ML-r2SCANh gives HfNbO₄ [C2/c, no. 15] a predicted E_gap of 1.4 eV. ML-r2SCAN+rVV10 with HSE06 band edges predicts that the P6₃/mmc boron nitride (0001)/Fd3̄m yttrium dititanate (110) interface has a band offset VBM(BN) − VBM(Y₂Ti₂O₇) of 0.6 eV. ML-r2SCAN, quasi-harmonic to first order predicts that Mg6Sc2SnSb2As [P1] has a mean linear thermal expansion coefficient at room temperature from r2SCAN of 16 ×10⁻⁶ K⁻¹. ML-r2SCAN with HSE06 band edges predicts that an oxygen vacancy in Sc₂SiO₅ (scandium monosilicate) [Pnnm, no. 58] (Δμ at the growth limit of lowest defect ΔHf) (remark: further charges may be stable) has a formation energy for EF in the middle of the band gap of 0.4 eV. ML-r2SCAN predicts that Ca₂Au₂GeSi [P3m1, no. 156] has a compression modulus of 70 GPa. ML-r2SCAN gives the (101̄0) surface plane of ScNbFeAl₃ [P3̄m1, no. 164] a work function of 3.8 eV. ML-r2SCAN+rVV10 gives the (310) surface plane of Ru₂TeS₃ [Cmc2₁, no. 36] a surface energy γ of 1.3 J m⁻². an ML model of the study of adsorption in HSE06 (starting from r2SCAN's structures) predicts that the (001) surface plane of Sc₆SiSe₃S₂ [C2/m, no. 12] has a HSE06-calculated hydrogen adsorption energy ΔE_H of -0.6 eV. ML-r2SCAN gives the crystalline Zr₃MoC₄–zirconia interface, with 2 interfacial O atoms per nm² (remark: a learned potential made the glass) a rigid work of separation of 4.1 J m⁻². ML-r2SCAN predicts that a single Ge ↔ O site swap in Cu₄GeO₄ [P4₂/n, no. 86] (charge: 0) has a total energy change on exchanging the positions of two nearby atoms of 5.7 eV. ML-r2SCAN gives NaSmW₂O₈ [I4̄, no. 82] (remark: without LO-TO splitting) a highest Γ-point phonon frequency of 930 cm-1. an ML model of a dielectric-dependent hybrid with spin–orbit coupling predicts that the KₓAg₁₋ₓNbO₃ (x = 0.5)/sodium tantalate interface, coherently strained to (001)-oriented Ca₀.₅Pb₀.₅HfO₃ (remark: this method failed a lab check) has a band offset CBM(NaTaO₃) − CBM(K₀.₅Ag₀.₅NbO₃) of 0.8 eV. an ML model of the study of adsorption in HSE06+D4 (starting from r2SCAN's structures) gives the (311) surface of MoIrAl3 [Fm-3m] a hydrogen adsorption energy E_ads at the HSE06-D4 level of -0.9 eV. ML-HSE06 predicts that Ca₈SeTe₇ [R3̄m, no. 166] has a predicted E_gap of 2.3 eV. ML-r2SCAN gives Zr4TiCN4 [I4/m] an E_f of -1.8 eV atom⁻¹. ML-r2SCAN gives Ba6Ca2TeSe3O4 [C2/c] a G of 25 GPa. ML-r2SCAN predicts that glassy In₂O₃-SiO₂-ZnO (molar ratio 55:40.3:4.7) (remark: a learned potential made the glass) has an ε(0) of 13. ML-DD-r2SCANH with spin-orbit coupling gives MgSiO₂(TeO₃) [P1̄, no. 2] a predicted E_gap of 6.3 eV. ML-r2SCAN predicts that amorphous Y62Ge38 oxide (remark: a learned potential made the glass) has a predicted E_gap (incl. tail states) of 4.0 eV. ML-r2SCAN+rVV10 predicts that KSrBi [Pnma] (temperature: 300) has an isotopically pure average lattice thermal conductivity at room temperature (r2SCAN, BTE) of 1.0 W/mK. ML-r2SCAN gives Li₈Al₁₅GaCu₂WO₃₈ [R3̄m, no. 166] a compression modulus of 177 GPa. ML-r2SCAN+rVV10 with HSE06 band edges gives barium at the potassium position in KDyS₂ [R3̄m, no. 166] (Δμ at the growth limit of lowest defect ΔHf) (remark: further charges may be stable) a formation energy for EF in the middle of the band gap of -1.0 eV. ML-r2SCAN+D3 gives glassy Ge₄₇Se₃₀Te₁₃Sb₁₀ (remark: a learned potential made the glass) a ΔEf of 0.0 eV atom⁻¹. ML-HSE06 gives LaV2Ir2 [I4/mmm] a predicted E_gap of 0.0 eV. ML-r2SCAN gives KAsH₄ [P4₂/nmc, no. 137] a static dielectric constant of 6.3. ML-r2SCAN with hybrid band edges predicts that a Sc₀.₆Ga₀.₄O₁.₅/germanium stack (remark: a learned potential made the glass; this method failed a lab check) has a conduction band discontinuity (Sc₀.₆Ga₀.₄O₁.₅ minus Ge) of 2.0 eV. ML-r2SCAN+rVV10 with HSE06 band edges predicts that Fm-3m Ag(110) on I4/mmm SnF4(001) (remark: this method failed a lab check) has a φBn of 0.0 eV. ML-r2SCAN predicts that the (201) surface plane of V₄Mn₃Rh [P4/mmm, no. 123] has a work function of 4.0 eV. ML-r2SCAN with HSE06 band edges predicts that HfRu on AlP(001) (remark: this method failed a lab check) has a φBn of 0.5 eV. ML-r2SCAN predicts that the (10-14) surface of NdSm3Gd2Ga6O18 [R32] (remark: 4f levels left out) has an IP of 6.1 eV. ML-HSE06 gives carbon at the oxygen position in CuScO₂ (copper scandium oxide) [R3̄m, no. 166] (remark: further charges may be stable) a charge-state transition level (0/−) referenced to the VBM of 1.7 eV. ML-r2SCAN predicts that Rh3S8 [R-3] has a plasma energy ħω_p of 1.9 eV.